# Values estimated by a neural network

GaN(000$\bar{1}$)–Ti$_2$Pd$_3$ interface by ML-r²SCAN → interfacial energy γ 0.69 J/m²
Ga$_2$AsP(001)–Au$_2$Ga interface by ML-r²SCAN → interfacial energy γ 0.54 J/m²